{"compound": "Co3Ag4Ni2Ga2", "space_group": "P-3m1", "method": "ML-r2SCAN meta-GGA", "ε_2 at 1.5 eV excluding the intraband (Drude) term": 20.5}
{"compound": "monoclinic CsO8W2Y", "space_group": "P2/c", "method": "ML-r2SCAN meta-GGA", "slope of E_g versus pressure [meV/GPa]": 6}
{"compound": "C8H3Al2N4MnO3", "space_group": "P-1", "method": "ML-r2SCAN+rVV10", "n-type DOS effective mass [m0]": 9.0}
{"compound": "tetragonal La2P2Y", "space_group": "P4/mbm", "method": "ML-r2SCAN+rVV10", "reflectivity at 650 nm [%]": 36.1}
{"compound": "hexagonal SrZn5", "space_group": "P6/mmm", "method": "ML-r2SCAN meta-GGA", "vibrational contribution to the free energy at 200 K [meV per atom]": -8.3}
{"compound": "orthorhombic AlSc2Zn", "space_group": "Cmmm", "method": "ML-r2SCAN meta-GGA", "ε_2 at 1.25 eV excluding the intraband (Drude) term": 25.2}
{"compound": "Co2GaSnIn", "space_group": "Pmmn", "method": "ML-r2SCAN meta-GGA", "mean acoustic wave velocity [km/s]": 3.00}
{"compound": "Gd8Ir3Os", "space_group": "Immm", "method": "ML-r2SCAN meta-GGA", "vibrational zero-point energy [meV per atom]": 17.5}
{"compound": "hexagonal CuS7SiY3 (11-20) surface", "space_group": "P6_3", "method": "ML-r2SCAN meta-GGA", "predicted E_gap at the surface [eV]": 1.49}
{"compound": "orthorhombic Cr7Ho8NO32", "space_group": "I222", "method": "ML-r2SCAN+U", "remark": "4f moments left out", "maximum local magnetic moment [μB]": 0.83}
{"compound": "BaLaFeMoO6", "space_group": "Amm2", "method": "ML-r2SCAN+U", "maximum local magnetic moment [μB]": 3.88}
{"compound": "tetragonal MnPt9Rh2", "space_group": "P4/mmm", "method": "ML-r2SCAN meta-GGA", "cohesive energy per atom with spin-orbit coupling (SOC) [eV atom⁻¹]": 5.20}